C13H15Cl2NO2 (P-1, triclinic) was studied in ML-HSE06 hybrid DFT, where its bandgap calculated with spin–orbit coupling (SOC) equals 3.7 eV.
Zr3RhPdAuSi3 (P-6, hexagonal) was studied in ML-r2SCAN meta-GGA, where its elastic modulus c33 equals 248 GPa.
Within ML-r2SCAN+rVV10, P42/mmc PtS(101) on Cmcm BaZnOS(110) is found to have an interfacial dipole energy of 1.1 eV.
Y7Mn16Nb3VO37 (P1, triclinic) was studied in ML-r2SCAN+U, where its Young's modulus (Y) equals 138 GPa.
BaHfSe3 (Pnma, orthorhombic) was studied in ML-r2SCAN meta-GGA, where its max. polar LO freq. equals 240 cm-1.
CaGa8Ag10Pt15 (Fmm2) was studied in ML-r2SCAN meta-GGA, where its Poisson ratio (ν) equals 0.36.
NaMgH3 (Pnma) (at 300 K) was studied in ML-r2SCAN meta-GGA, where its phonon frequency below which 50% of the heat is carried equals 79 cm-1.
Within ML-r2SCAN+rVV10, GdTeSe (C2/m) (at 300 K) is found to have a volumetric specific heat at constant volume of 1.3 MJ/(m³ K).
Mg3Sc2Al9Cr2 (R-3m) was studied in ML-r2SCAN meta-GGA, where its Ranganathan–Ostoja-Starzewski anisotropy index equals 0.06.
Within ML-r2SCAN with HSE06's shift, amorphous Ta58Ba23Ti14Nb5 oxide (remark: a learned potential made the glass; this method failed a lab check) is found to have an index of refraction at 633 nm of 2.03.
CaY2FeO6 (P-1, triclinic) was studied in ML-r2SCAN+U shifted to the HSE06 gap, where its direct-transition absorption onset at α = 1 × 10⁴ cm⁻¹ equals 3.0 eV.
Ti2Nb4Si3C3 (C2/c) was studied in ML-r2SCAN meta-GGA, where its color coordinate L* equals 75.
Within ML-r2SCAN meta-GGA, VNi3Ga (Immm, orthorhombic) is found to have a saturation magnetisation μ_0M_s of 0.02 T.
Within ML-r2SCAN+U shifted to the HSE06 gap, ZnGeCoNbO6 (Pc, monoclinic) is found to have a direct-transition absorption onset at α = 1 × 10⁴ cm⁻¹ of 3.2 eV.
Within ML-r2SCAN+rVV10 with HSE06 band edges, Ga on Cd's site in CdGa4Sb4Se (R3m) (in the growth that favours it most) (remark: further charges may be stable) is found to have a defect formation energy at the valence band maximum (q = +1) of 0.1 eV.
Ni4AuZn5 (P4/mmm) was studied in ML-r2SCAN meta-GGA, where its Young's modulus (Y) equals 143 GPa.
TiCo4Zn (F-43m, cubic) was studied in ML-r2SCAN meta-GGA, where its interband imaginary permittivity ε″ at 5 eV equals 8.0.
Within ML-r2SCAN+rVV10 and PBEsol+U, K2BeSe2 (Ibam, orthorhombic) is found to have a sum of IR intensities of 1264 km/mol.
Within ML-r2SCAN meta-GGA, Ti2Si (Pnma, orthorhombic) is found to have a hyperbolic spectral bandwidth Δ(ħω) of 0.00 eV.
ZrNbPt2 (P4/mmm, tetragonal) was studied in ML-r2SCAN meta-GGA, where its largest principal value of ω_p equals 6.6 eV.
Within ML-r2SCAN meta-GGA, AgLa(CO3)2 (C2/c, monoclinic) is found to have a ⟨ħω_LO⟩ of 44 meV.
Y2BiO2(103) [I4/mmm] with a trinickel diselenide (01-12) [R32] overlayer was studied in ML-r2SCAN+rVV10, where its d_min (film–substrate) equals 2.0 angstrom.
CaCrGe2O6 (P21/c, monoclinic) was studied in ML-r2SCAN+U shifted to the HSE06 gap, where its coefficient of direct absorption for 589 nm light equals 0 per μm.
Within ML-r2SCAN+rVV10 shifted to the HSE06 gap, MgInIO6 (P321, trigonal) is found to have a double refraction at long wavelengths of 0.04.